At the ML-DFT-r2SCAN level, Pd6Sn2Si in No. 189 shows a ρλ along the most favorable axis of 16 ×10⁻¹⁶ Ω m².
According to ML-r2SCAN+rVV10, Hf2RhSe7 in No. 12 has a ρλ along the most favorable axis of 26 ×10⁻¹⁶ Ω m².
According to ML-DFT-r2SCAN, ZnSn in No. 191 has a ρλ along the most favorable axis of 8 ×10⁻¹⁶ Ω m².
At the ML-DFT-r2SCAN level, Al9Ir3Pb2 in Pc shows a ρλ along the most favorable axis of 19 ×10⁻¹⁶ Ω m².
At the ML-DFT-r2SCAN level, ZrYSb in No. 129 shows a ρλ along the most favorable axis of 15 ×10⁻¹⁶ Ω m².
According to ML-DFT-r2SCAN, ScPt5Ga in No. 123 has a ρλ along the most favorable axis of 11 ×10⁻¹⁶ Ω m².
According to ML-DFT-r2SCAN, InGaAl5 in No. 123 has a ρλ along the most favorable axis of 7 ×10⁻¹⁶ Ω m².
According to ML-DFT-r2SCAN, LaRh3Ga2 in No. 191 has a ρλ along the most favorable axis of 5.6 ×10⁻¹⁶ Ω m².
At the ML-r2SCAN+rVV10 level, BaSrMgBiS5 in No. 36 shows a ρλ along the most favorable axis of 31 ×10⁻¹⁶ Ω m².
At the ML-DFT-r2SCAN level, Ir4Ni15Sn in No. 123 shows a ρλ along the most favorable axis of 8 ×10⁻¹⁶ Ω m².
At the ML-DFT-r2SCAN level, CoPd4Au3 in No. 123 shows a ρλ along the most favorable axis of 10 ×10⁻¹⁶ Ω m².
At the ML-DFT-r2SCAN level, Sr2GaSb in No. 38 shows a ρλ along the most favorable axis of 32 ×10⁻¹⁶ Ω m².
At the ML-r2SCAN+rVV10 level, Ga3Bi4Sb3 in No. 25 shows a ρλ along the most favorable axis of 26 ×10⁻¹⁶ Ω m².
At the ML-DFT-r2SCAN level, Hf12Al4Ga8AgGe7Ir4 in R-3m shows a ρλ along the most favorable axis of 29 ×10⁻¹⁶ Ω m².
At the ML-DFT-r2SCAN level, Sc5In4Fe21Co15Pt14 in No. 12 shows a ρλ along the most favorable axis of 14 ×10⁻¹⁶ Ω m².
At the ML-DFT-r2SCAN level, La7Pd4Pt in No. 8 shows a ρλ along the most favorable axis of 22 ×10⁻¹⁶ Ω m².
According to ML-r2SCAN+rVV10, SnSbTe4 in No. 10 has a ρλ along the most favorable axis of 20 ×10⁻¹⁶ Ω m².
At the ML-DFT-r2SCAN level, Ba5Zn4Sn in No. 123 shows a ρλ along the most favorable axis of 17 ×10⁻¹⁶ Ω m².
According to ML-r2SCAN+rVV10, CsScGa3 in No. 194 has a ρλ along the most favorable axis of 20 ×10⁻¹⁶ Ω m².
According to ML-DFT-r2SCAN, HfNbAl6 in P4/mmm has a ρλ along the most favorable axis of 26 ×10⁻¹⁶ Ω m².
According to ML-DFT-r2SCAN, Nb3V3Ag2 in No. 25 has a ρλ along the most favorable axis of 17 ×10⁻¹⁶ Ω m².
At the ML-DFT-r2SCAN level, Hf3RhCo2Al3 in P2/c shows a ρλ along the most favorable axis of 14 ×10⁻¹⁶ Ω m².
According to ML-DFT-r2SCAN, La2Ho2ScSi5Ru5 in No. 99 has a ρλ along the most favorable axis of 18 ×10⁻¹⁶ Ω m².
At the ML-DFT-r2SCAN level, Ho3Ni19B10 in No. 12 shows a ρλ along the most favorable axis of 17 ×10⁻¹⁶ Ω m².
At the ML-DFT-r2SCAN level, Y2TiO2 in No. 139 shows a ρλ along the most favorable axis of 22 ×10⁻¹⁶ Ω m².
At the ML-r2SCAN+rVV10 level, Er3BiTe2 in No. 71 shows a ρλ along the most favorable axis of 15 ×10⁻¹⁶ Ω m².
According to ML-DFT-r2SCAN, Ca3Mg13Ga12Ge2Rh2 in No. 160 has a ρλ along the most favorable axis of 19 ×10⁻¹⁶ Ω m².
According to ML-DFT-r2SCAN, Hf2NiCu3Si2 in No. 156 has a ρλ along the most favorable axis of 17 ×10⁻¹⁶ Ω m².
At the ML-DFT-r2SCAN level, La26Mg2Zn25In2 in No. 63 shows a ρλ along the most favorable axis of 23 ×10⁻¹⁶ Ω m².
At the ML-DFT-r2SCAN level, RbMn2S4 in No. 10 shows a ρλ along the most favorable axis of 27 ×10⁻¹⁶ Ω m².
According to ML-DFT-r2SCAN, La3MnZn3Ge2 in No. 148 has a ρλ along the most favorable axis of 43 ×10⁻¹⁶ Ω m².
According to ML-DFT-r2SCAN, Zr2NbAlCr3Ir5 in No. 115 has a ρλ along the most favorable axis of 21 ×10⁻¹⁶ Ω m².